Ca8Fe3B8 in C2/m / ML-r²SCAN / second-order elastic constant C66: 26.1 GPa
Ba₂ZnS₃ in #9, sulfur-on-zinc antisite defect, in the growth limit that most favours this defect / ML-r2SCAN with HSE06 band edges (remark: further charges may be stable) / formation energy at the VBM for charge state -1: 2.97 eV
LaRhPtAl2 in Imm2 / ML-r²SCAN / second-order elastic constant C13: 101 GPa
AgIn₂Pt in #99 / ML-r²SCAN / interband contribution to ε2 at 0.5 eV: 39.7
Li₃MoO₄ in #2, at T = 300 K / ML-r²SCAN / Γ_4ph as a percentage of Γ_total for heat-carrying phonons: 12.0
VFeSb(110) (F-43m) deposited on RhN(10-10) (P6₃mc), coincidence cell 2 / ML-r2SCAN+rVV10 / shortest interfacial contact distance: 1.90 Å
KPt₂Se₃ in #166 / ML-r2SCAN and r2SCAN+rVV10 / birefringence: 1.229
C₉H₁₅N₃O₆S in #2 / ML-r2SCAN+SOC / conduction band spin-splitting energy: 0.0 meV
CsAcF₄ in #123 / ML-r²SCAN / mdh*: 10.5 m₀
F₁₄H₁₂BClN₂O₂ in #12 / ML-r2SCAN+rVV10 shifted to the HSE06 gap / RI at 589 nm: 1.43
Sc₆Pt₂Rh in #71 / ML-r²SCAN / real part of the relative permittivity at 633 nm: -1.7
Ca₉Mn₃Al₉In₆Pt₅ in #194 / ML-r²SCAN / C_abs/V of a small sphere in water (400–700 nm): 18.1 μm²/μm³